{"formula": "monoclinic Ag9IO8Pd2", "sg": "C2/m", "xc": "ML-DFT-r2SCAN", "resistivity times mean free path along worst axis [×10⁻¹⁶ Ω m²]": 310}
{"formula": "hexagonal GaGe2Ru3Ta3", "sg": "P-62m", "xc": "ML-DFT-r2SCAN", "resistivity times mean free path along worst axis [×10⁻¹⁶ Ω m²]": 33.3}
{"formula": "FeNiPt2", "sg": "I4/mmm", "xc": "ML-DFT-r2SCAN", "resistivity times mean free path along worst axis [×10⁻¹⁶ Ω m²]": 9.5}
{"formula": "hexagonal Co3FeY2", "sg": "P63/mmc", "xc": "ML-DFT-r2SCAN", "resistivity times mean free path along worst axis [×10⁻¹⁶ Ω m²]": 20.1}
{"formula": "CaVNiP2", "sg": "I-4m2", "xc": "ML-DFT-r2SCAN", "resistivity times mean free path along worst axis [×10⁻¹⁶ Ω m²]": 43.3}
{"formula": "orthorhombic Cr4Fe8Si12V9", "sg": "Immm", "xc": "ML-DFT-r2SCAN", "resistivity times mean free path along worst axis [×10⁻¹⁶ Ω m²]": 53}
{"formula": "monoclinic AsLa4S2Sb", "sg": "P2/m", "xc": "ML-r2SCAN+rVV10", "resistivity times mean free path along worst axis [×10⁻¹⁶ Ω m²]": 26.4}
{"formula": "Ti2PtSe4S2", "sg": "P3", "xc": "ML-r2SCAN+rVV10", "resistivity times mean free path along worst axis [×10⁻¹⁶ Ω m²]": 686}